These calculated values have been blurred a little, so none is exact.

For SbI3 on GeBi2Te4 (remark: this method failed a lab check: barrier for holes), approximate r²SCAN+rVV10 with HSE06 band edges gives the VBO (GeBi2Te4 relative to SbI3) as about 1.2 eV.
Approximate r²SCAN+rVV10 with HSE06 band edges puts the VBO (GeSe relative to Mo0.5W0.5S2) for monolayer W0.5Mo0.5S2 stacked on monolayer GeSe (remark: this method failed a lab check: barrier for holes) at 0.6 eV.
Approximate r²SCAN+rVV10 with HSE06 band edges | monolayer MoTe2 stacked on monolayer antimonene (remark: this method failed a lab check: barrier for holes) | VBO (antimonene relative to MoTe2) | about 0.03 eV
Based on approximate r²SCAN+rVV10 with HSE06 band edges, the VBO (Mo0.75W0.25Se2 relative to PtSTe) for monolayer PtSTe stacked on monolayer W0.25Mo0.75Se2 (remark: this method failed a lab check: barrier for holes) is estimated at -0.61 eV.
For reference, the approximate r²SCAN+rVV10 with HSE06 band edges VBO (SnSe2 relative to ScOBr) for monolayer ScOBr stacked on monolayer SnSe2 (remark: this method failed a lab check: barrier for holes) is 1.49 eV.
The approximate r²SCAN+rVV10 with HSE06 band edges value of the VBO (Bi2Te2S relative to PbO) for monolayer PbO stacked on monolayer Bi2Te2S (remark: this method failed a lab check: barrier for holes) is about -0.4 eV.
Question: For monolayer ZrSe2 stacked on monolayer MoTe2 (remark: this method failed a lab check: barrier for holes), what is the VBO (MoTe2 relative to ZrSe2) in approximate r²SCAN+rVV10 with HSE06 band edges? Answer: 0.55 eV.
Next is monolayer W0.25Mo0.75Te2 stacked on monolayer PtSTe (remark: this method failed a lab check: barrier for holes), where approximate r²SCAN+rVV10 with HSE06 band edges puts the VBO (PtSTe relative to Mo0.75W0.25Te2) at 0.1 eV.
For the VBO (SnS relative to ZrSSe) of ZrSSe on SnS (remark: unreliable, as it has next to no gap; this method failed a lab check: barrier for holes), approximate r²SCAN+rVV10 with HSE06 band edges yields 0.7 eV.
In the case of BiI3 on In2Se3-down (remark: this method failed a lab check: barrier for holes), the VBO (In2Se3-down relative to BiI3) from approximate r²SCAN+rVV10 with HSE06 band edges is 0.6 eV.
For monolayer YOBr stacked on monolayer CdBr2 (remark: this method failed a lab check: barrier for holes), the approximate r²SCAN+rVV10 with HSE06 band edges VBO (CdBr2 relative to YOBr) is about 0.5 eV.
For a system consisting of monolayer GaGeTe stacked on monolayer InSe (remark: this method failed a lab check: barrier for holes), the approximate r²SCAN+rVV10 with HSE06 band edges VBO (InSe relative to GaGeTe) is -1.1 eV.
System: monolayer HfSeS stacked on monolayer WSeTe (remark: unreliable, as it has next to no gap; this method failed a lab check: barrier for holes); functional: approximate r²SCAN+rVV10 with HSE06 band edges; VBO (WSeTe relative to HfSeS): about 0.8 eV.
The value we adopt for the approximate r²SCAN+rVV10 with HSE06 band edges VBO (HfSeS relative to PtSeTe) of monolayer PtSeTe stacked on monolayer HfSeS (remark: unreliable, as it has next to no gap; this method failed a lab check: barrier for holes) is -1.25 eV.
With exchange and correlation described by approximate r²SCAN+rVV10 with HSE06 band edges, the VBO (BiTeCl relative to BiOBr) for monolayer BiOBr stacked on monolayer BiTeCl (remark: this method failed a lab check: barrier for holes) is 0.57 eV.
With exchange and correlation described by approximate r²SCAN+rVV10 with HSE06 band edges, the VBO (PtSeTe relative to PtS2) for monolayer PtS2 stacked on monolayer PtSeTe (remark: this method failed a lab check: barrier for holes) is 2.0 eV.
Applied to monolayer CdCl2 stacked on monolayer PtTeSe (remark: this method failed a lab check: barrier for holes), approximate r²SCAN+rVV10 with HSE06 band edges gives the VBO (PtTeSe relative to CdCl2) as 3.1 eV.
